# Output of a DFT surrogate for known or invented materials (not simulated directly)

| Crystal | Functional | Remark | Formation energy [eV/atom] |
|---|---|---|---|
| amorphous S75Ge13Sb12 | ML-r2SCAN+D3 | a learned potential made the glass | -0.13 |
| amorphous Si0.92Mg0.08O1.26N0.44 | ML-DFT (r2SCAN) | a learned potential made the glass | -2.33 |
| amorphous S45Ge29Si16As10 | ML-r2SCAN+D3 | a learned potential made the glass | -0.27 |
| amorphous Si28Se36Te36 | ML-r2SCAN+D3 | a learned potential made the glass | -0.17 |
| amorphous SiO2-Sc2O3 (molar ratio 82.4:17.6) | ML-DFT (r2SCAN) | a learned potential made the glass | -3.11 |
| amorphous S38Sn26Al18In18 | ML-r2SCAN+D3 | a learned potential made the glass | -0.58 |
| amorphous Ta2O5-Al2O3-TiO2 (molar ratio 47.3:31.2:21.4) | ML-DFT (r2SCAN) | a learned potential made the glass | -2.98 |
| amorphous Te52As31Si17 | ML-r2SCAN+D3 | a learned potential made the glass | 0.08 |
| amorphous MgO-doped SiO2 (11 mol% MgO) | ML-DFT (r2SCAN) | a learned potential made the glass | -2.90 |
| amorphous S79Ge14Sb7 | ML-r2SCAN+D3 | a learned potential made the glass | -0.10 |
| amorphous Sb81Al19 oxynitride with 24% N | ML-DFT (r2SCAN) | a learned potential made the glass | -1.55 |
| amorphous Ge85V15 oxynitride with 36% N | ML-DFT (r2SCAN) | a learned potential made the glass | -1.58 |